# Output of a DFT surrogate for known or invented materials (not first-principles results)

[ML-r2SCAN+rVV10] (101) Sr₄As₂O surface (I4/mmm), from the bulk band edges: ionization energy = 2.5 eV